Estimates, from a fitted model

For each compound: ML-estimated direct gap [eV]; ML-estimated Debye temperature [K]; ML-estimated energy of formation [eV/atom]; ML-estimated highest phonon frequency [cm⁻¹]
Na2PdN2: 1.8 362 -0.15 854
Ga3Ag3B4Mo6O30: 3.5 342 -1.96 1224
Eu3Dy3Cu3Se9S: 1.3 217 -1.71 243
Ge0.85Sn0.15: 0.45 321 0.02 286
Ca0.75Zn0.25ZrN2: 2.5 531 -1.57 698
BaCaGeS4: 3.6 250 -1.66 437
Sm2Cr2Cd3S9: 1.9 273 -1.27 362
IOSb: 2.5 157 -0.93 519
HgCu2SiO4: 1.3 300 -1.43 921
V0.05Mo0.95O2: 1.3 567 -2.06 766
Al0.32Ga0.68P: 2.5 457 -0.61 437
NdMg3Al13O24: 7.0 779 -3.48 884
Rb2WI6: 0.78 98.9 -0.85 191
CaSbO3: 3.5 454 -2.35 700
Er2Mg4Se7: 2.8 262 -1.69 282
NaK2BO3: 5.1 367 -2.22 1223
MgSnMoO6: 3.6 542 -2.20 859
KScSe2: 3.1 277 -1.84 266
NaFeCo2AgSe5: 0.64 202 -0.46 273
Mn2In4CO8: 2.4 377 -1.78 905
CrSiSe3: 1.8 262 -0.63 563
Ba1.99Mn0.01AlNbO6: 3.7 511 -3.33 786
Eu2Co(SO4)2(WO3)2: 1.9 322 -2.24 1091
SnS0.88Se0.12 (Pnma): 1.2 219 -0.51 277